Machine-learning estimates, not calculations

hexagonal Ti(0001) deposited on hexagonal NiSb(0001)
functional: ML-predicted r2SCAN+rVV10
work of separation: 4.4 J/m²

Fm-3m Cu(100) on Ibam Ti6Ge5(010)
functional: ML-predicted r2SCAN+rVV10
work of separation: 3 J/m²

hexagonal LaZn5(10-10) deposited on trigonal HfS2(0001)
functional: ML-predicted r2SCAN+rVV10
remark: this method failed a lab check: work of separation
work of separation: 1.2 J/m²

hexagonal Zr(10-11) deposited on tetragonal Ti5Si4(100)
functional: ML-predicted r2SCAN+rVV10
work of separation: 4.2 J/m²

Cmcm Pd3Te2(010) on Cmcm ZrGe2(001)
functional: ML-predicted r2SCAN+rVV10
work of separation: 2.4 J/m²

hexagonal Ti5Si3(10-10) deposited on HfO2(010) [Pbca]
functional: ML-predicted r2SCAN+rVV10
remark: this method failed a lab check: work of separation
work of separation: 2.7 J/m²

Cd(0001) in contact with N-terminated tungsten carbide-structured TaN(10−12)
functional: ML-predicted r2SCAN+rVV10
remark: this method has passed no lab check, and failed one on pairs that react
work of separation: 1 J/m²

tetragonal WSi2(110) deposited on orthorhombic Ag3Sn(100)
functional: ML-predicted r2SCAN+rVV10
work of separation: 2.1 J/m²

delafossite PtCoO2(01-12) deposited on MAX-phase V2GaC(10-10)
functional: ML-predicted r2SCAN+rVV10
work of separation: 2.5 J/m²

cubic DyH2(110) deposited on cubic Y2Ti2O7(110)
functional: ML-predicted r2SCAN+rVV10
remark: this method failed a lab check: work of separation
work of separation: 1.4 J/m²

Cmc21 Bi2SiO5(100) on F-43m AlP(100)
functional: ML-predicted r2SCAN+rVV10
work of separation: 2.9 J/m²

cubic CeO2(111) deposited on orthorhombic Sr3P4(010)
functional: ML-predicted r2SCAN+rVV10
work of separation: 0.8 J/m²

Fd-3m LaNi2(100) on Pnnm NiSb2(010)
functional: ML-predicted r2SCAN+rVV10
work of separation: 2.8 J/m²

cubic ZrN(100) deposited on cubic ZrRh3(110)
functional: ML-predicted r2SCAN+rVV10
work of separation: 3.3 J/m²

orthorhombic LaRh(001) deposited on cubic SrSe(100)
functional: ML-predicted r2SCAN+rVV10
remark: this method failed a lab check: work of separation
work of separation: 0.8 J/m²

P3121 GeO2(10-11) on Fm-3m TbN(100)
functional: ML-predicted r2SCAN+rVV10
work of separation: 2.1 J/m²

Zr(0001) in contact with LaAlO3(11−20)
functional: ML-predicted r2SCAN+rVV10
remark: this method failed a lab check: a work of adhesion's change between two substrates
work of separation: 2.3 J/m²

hexagonal LaCu2(0001) deposited on trigonal La2O3(01-11)
functional: ML-predicted r2SCAN+rVV10
remark: this method failed a lab check: work of separation
work of separation: 1 J/m²

Fm-3m Cu(111) on Pm-3m ScPd3(100)
functional: ML-predicted r2SCAN+rVV10
work of separation: 3.4 J/m²

B2 HoMg(100) deposited on cubic InP(100)
functional: ML-predicted r2SCAN+rVV10
remark: this method failed a lab check: work of separation
work of separation: 3.2 J/m²

cubic Si(111) deposited on olivine-type Ca2GeO4(100)
functional: ML-predicted r2SCAN+rVV10
work of separation: 1.1 J/m²

cubic LaPb3(110) deposited on α-Pa(110)
functional: ML-predicted r2SCAN+rVV10
work of separation: 2 J/m²

hexagonal PtSn(10-11) deposited on orthorhombic BaB2Se6(001)
functional: ML-predicted r2SCAN+rVV10
remark: this method failed a lab check: work of separation
work of separation: 0.9 J/m²

Pt(111) in contact with BaO(110)
functional: ML-predicted r2SCAN+rVV10
remark: this method failed a lab check: a work of adhesion's change between two substrates
work of separation: 1.5 J/m²

TaN(10-10) [P-62m] deposited on hexagonal NbN(10-10)
functional: ML-predicted r2SCAN+rVV10
work of separation: 3.7 J/m²

monoclinic Ni5Ge3(100) deposited on orthorhombic KAuO2(011)
functional: ML-predicted r2SCAN+rVV10
remark: this method failed a lab check: work of separation
work of separation: 1.4 J/m²

Pm-3m PrB6(111) on P-3m1 TiTe2(0001)
functional: ML-predicted r2SCAN+rVV10
work of separation: 0.5 J/m²

bcc Cr(110) deposited on orthorhombic Ba2PdF6(100)
functional: ML-predicted r2SCAN+rVV10
remark: this method failed a lab check: work of separation
work of separation: 1.2 J/m²

cubic ScSe(100) deposited on body-centered tetragonal In(101)
functional: ML-predicted r2SCAN+rVV10
work of separation: 0.9 J/m²

4H SiC(11-20) on C2/c YNbO4(010)
functional: ML-predicted r2SCAN+rVV10
work of separation: 2.6 J/m²

hexagonal Be(0001) deposited on orthorhombic ThSe2(101)
functional: ML-predicted r2SCAN+rVV10
remark: this method failed a lab check: work of separation
work of separation: 0.7 J/m²

hexagonal La(0001) deposited on L12 HfIr3(111)
functional: ML-predicted r2SCAN+rVV10
work of separation: 3.8 J/m²